Estimates for ideal, clean interfaces

* TbMg(111)/Mn<sub>3</sub>Ga(001): surrogate r2SCAN+rVV10 work of separation W<sub>sep</sub> 2.4 J/m²
* SnO<sub>2</sub>(101)/RbHoS<sub>2</sub>(10-14): surrogate r2SCAN+rVV10 work of separation W<sub>sep</sub> 0.9 J/m²